Approximate values from a learned model for known or invented materials:

Sc6Ni3Pd6Rh11 [Fmm2]
functional: ML-r2SCAN meta-GGA
root-mean-square Fermi velocity: 2.94 ×10⁵ m/s

Ta2MoSe6 [C2/m]
functional: ML-r²SCAN+rVV10
root-mean-square Fermi velocity: 2.80 ×10⁵ m/s

VBe22 [Fd-3m]
functional: ML-r2SCAN meta-GGA
root-mean-square Fermi velocity: 5.10 ×10⁵ m/s

Ca4Co4IBr [P63/mmc]
functional: ML-r2SCAN meta-GGA
root-mean-square Fermi velocity: 2.95 ×10⁵ m/s

V9Zn2Mo4Ru13 [Pmmm]
functional: ML-r2SCAN meta-GGA
root-mean-square Fermi velocity: 3.01 ×10⁵ m/s

Nb3MnRu4 [Pmmm]
functional: ML-r2SCAN meta-GGA
root-mean-square Fermi velocity: 3.81 ×10⁵ m/s

Eu2MgPdO6 [P21/c]
functional: ML-r2SCAN meta-GGA
root-mean-square Fermi velocity: 0.582 ×10⁵ m/s

MnNi2PtN [R3m]
functional: ML-r2SCAN meta-GGA
root-mean-square Fermi velocity: 2.86 ×10⁵ m/s

InZrS2 [P3m1]
functional: ML-r²SCAN+rVV10
root-mean-square Fermi velocity: 5.71 ×10⁵ m/s

Sr2RhOsGe4 [Amm2]
functional: ML-r2SCAN meta-GGA
root-mean-square Fermi velocity: 4.93 ×10⁵ m/s

MgTa6Al2Ir3 [C2/m]
functional: ML-r2SCAN meta-GGA
root-mean-square Fermi velocity: 3.44 ×10⁵ m/s

Ba2Ca3Au2 [C2/m]
functional: ML-r2SCAN meta-GGA
root-mean-square Fermi velocity: 3.24 ×10⁵ m/s